{"compound": "orthorhombic Mg₃S₅Sr₂", "space_group": "Cmc2₁, no. 36", "system": "temperature: 300", "method": "ML-r2SCAN", "Tr(κ_L)/3 of the isotopically pure material at 300 K (BTE, r2SCAN functional) [W/(m·K)]": 1.94}
{"compound": "glassy magnesium tantalum oxide (Ta/(Mg+Ta) = 0.24)", "method": "ML-r2SCAN", "remark": "a learned potential made the glass", "energy of formation [eV atom⁻¹]": -2.87}